These calculated values have been blurred a little, so none is exact

According to approximate HSE06 hybrid DFT, the complex formed by a substitutional Mn impurity at the Ga site and a substitutional C impurity at the Ga site (Mn$_\text{Ga}$–C$_\text{Ga}$) in wurtzite GaN [P6$_{3}$mc] has a transition level ε(+2/+1) measured from the VBM of 0.33 eV. At the approximate HSE06 hybrid DFT level, the complex formed by a substitutional Ti impurity at the Hf site and a substitutional Al impurity at the Zr site (Ti$_\text{Hf}$–Al$_\text{Zr}$) in HfZrO$_{4}$ [Pc] (chemically ordered alloy) shows an acceptor ionization energy (0/-1) of 0.98 eV. According to approximate HSE06 hybrid DFT, Zn on Al's site next to a vacancy of Al in wurtzite AlN [P63mc] (remark: Zn_Al–v_Al can rearrange into a lower defect) has a transition level ε(-1/-2) measured from the VBM of 2.1 eV. At the approximate HSE06 hybrid DFT level, the complex formed by a substitutional Ga impurity at the Si site and a substitutional Al impurity at the Si site (Ga$_\text{Si}$–Al$_\text{Si}$) in α-quartz SiO$_{2}$ [P3$_{2}$21] shows a transition level ε(-1/-2) measured from the VBM of 3.78 eV. According to approximate HSE06 hybrid DFT, the vanadium interstitial in diamond cubic Si has a transition level ε(+2/+1) measured from the VBM of 0.67 eV. According to approximate HSE06 hybrid DFT, the complex formed by a substitutional P impurity at the Si site and a substitutional Be impurity at the Si site (P$_\text{Si}$–Be$_\text{Si}$) in 4H-SiC (remark: at or just beyond a band edge in HSE06) has a transition level ε(+1/0) measured from the VBM of -0.03 eV. According to approximate HSE06 hybrid DFT, the complex formed by a substitutional Si impurity at the B site and a substitutional C impurity at the B site (Si$_\text{B}$–C$_\text{B}$) in h-BN [P6$_{3}$/mmc] has an acceptor ionization energy (0/-1) of 4.5 eV. At the approximate HSE06 hybrid DFT level, the complex formed by a substitutional N impurity at the O site and a substitutional Ge impurity at the Ga site (N$_\text{O}$–Ge$_\text{Ga}$) in β-Ga$_{2}$O$_{3}$ [C2/m] (remark: the host may rearrange around Ge_Ga–N_O(+3)) shows a transition level ε(+3/+2) measured from the VBM of 0.58 eV. At the approximate HSE06 hybrid DFT level, the complex formed by an O self-interstitial and a substitutional Ti impurity at the Hf site (O$_\text{i}$–Ti$_\text{Hf}$) in o-HfO$_{2}$ [Pca2$_{1}$] shows a transition level ε(0/-2) measured from the VBM of 2.59 eV. At the approximate HSE06 hybrid DFT level, the complex formed by a substitutional Sc impurity at the Zr site and a substitutional Ca impurity at the Zr site (Sc$_\text{Zr}$–Ca$_\text{Zr}$) in monoclinic ZrO$_{2}$ (remark: the host may rearrange around Ca_Zr–Sc_Zr(0); the host may rearrange around Ca_Zr–Sc_Zr(-1)) shows an acceptor ionization energy (0/-1) of 0.5 eV. At the approximate HSE06 hybrid DFT level, Ga on Sn's site next to Ga on Sn's site in alpha-SnO [P4/nmm] shows a transition level ε(+2/0) measured from the VBM of 0.81 eV. At the approximate HSE06 hybrid DFT level, the complex formed by a substitutional N impurity at the O site and a substitutional Ge impurity at the Y site (N$_\text{O}$–Ge$_\text{Y}$) in C-type Y$_{2}$O$_{3}$ shows a transition level ε(0/-2) measured from the VBM of 3.88 eV. According to approximate HSE06 hybrid DFT, Mg on Ti's site next to Y on Ti's site in anatase TiO2 [I41/amd] has a transition level ε(-1/-3) measured from the VBM of 1.35 eV.